| crystal | space group | case | method | remark | result |
|---|---|---|---|---|---|
| AcO₁₂Sr₃Ti₄(310) surface | Im-3 | - | ML-DFT-r2SCAN | - | surface energy γ 1.38 J/m^2 |
| ruthenium (Ru) | Im-3m | dilute-limit Sn incorporation | ML-DFT-r2SCAN | - | enthalpy of solution from the pure element 0.36 eV |
| AlMo₂O₁₆Rb₂W₂Y | C2/c | pair of O_Rb and Rb_O antisite defects, charge: 0 | ML-DFT-r2SCAN | - | formation energy of a pair of neighbouring anti-site defects 4.51 eV |
| N₄TiZn₂Zr(010) surface | Pmn2₁ | - | ML-DFT-r2SCAN | - | ionisation energy 5.69 eV |
| a-Zn₀.₅₄Al₀.₂₄Hf₀.₂₂O₁.₃₄ | - | - | ML-r2SCAN+rVV10 | a learned potential made the glass | Young's modulus (Y) 113 GPa |
| a-C₀.₆₄H₀.₁₆Si₀.₁O₀.₁ (density 2.420 g/cm³) | - | - | ML-r2SCAN+rVV10 | a learned potential made the glass | Young's modulus (Y) 208 GPa |
| a-Zr₀.₄Ti₀.₃₆Pb₀.₂₄O₁.₇₆ | - | - | ML-r2SCAN+rVV10 | a learned potential made the glass | energy of formation -3.12 eV per atom |
| KCrO3F | C2/m | - | ML-DFT-r2SCAN | - | static dielectric constant ε_0 5.29 |
| Ca₂IrZn₂ | C2/m | - | ML-DFT-r2SCAN | - | formation energy -0.41 eV per atom |
| Co5IrPt4 | P4/mmm | - | ML-DFT-r2SCAN | - | modulus of rigidity 111 GPa |
| 4H-SiC covered by Al₀.₅Si₀.₅O₁.₀₇N₀.₄₆ | - | - | ML-r2SCAN with hybrid band edges | a learned potential made the glass; this method failed a lab check | conduction band offset (Al₀.₅Si₀.₅O₁.₀₇N₀.₄₆ minus 4H-SiC) 1.54 eV |
| Ni(111) on Ta₂C(0001) | - | - | ML-r2SCAN+rVV10 | this method failed a lab check | ideal work of separation 5.60 J/m^2 |
| BaBiCaLaO₆ | P-1 | - | ML-DFT-r2SCAN | - | modulus of rigidity 52 GPa |
| bcc tantalum | - | dilute-limit Mn incorporation | ML-DFT-r2SCAN | - | enthalpy of solution from the pure element 0.27 eV |
| Y3Mg2Au3Zn | Amm2 | - | ML-DFT-r2SCAN | - | predicted E_gap 0.00 eV |
| amorphous Nb0.9Y0.1O2.4 on 4H-SiC | - | - | ML-r2SCAN with hybrid band edges | a learned potential made the glass; this method failed a lab check | conduction band offset (Nb₀.₉Y₀.₁O₂.₄ minus 4H-SiC) -0.20 eV |
| In₃O₅Rb | P4/ncc | - | ML-DFT-r2SCAN | - | modulus of rigidity 37.2 GPa |
| Ra₂SSe(21-34) surface | R-3m | from the bulk band edges | ML-DFT-r2SCAN | - | ionisation energy 4.50 eV |
| Sn(100)/ZrNCl monolayer contact | - | - | ML-r2SCAN+rVV10 with HSE06 band edges | this method failed a lab check | n-type Schottky barrier height 0.19 eV |
| CaCrInS₄ | Imma | H interstitial | an ML model of the study of a defect (r2SCAN, against HSE06's band edges) | further charges may be stable | energy of formation of the defect with the Fermi energy at the gap centre, in the growth limit that favours it 1.07 eV |
| Al₆Cd₂MgS₁₂ | R-3c | - | ML-DFT-r2SCAN | - | effective mass of a hole (m*_h) 1.87 mₑ |
| Pa6V2BiBN | Fm-3m | - | ML-r2SCAN+rVV10 | - | bulk modulus B 126 GPa |
| a-Ta₀.₆₉Te₀.₃₁O₂.₃₄ | - | - | ML-r2SCAN+rVV10 | a learned potential made the glass | mass density (ρ) 6.85 g/cm^3 |
| alpha-tungsten | - | dilute-limit Si incorporation | ML-DFT-r2SCAN | - | enthalpy of solution from the pure element 0.53 eV |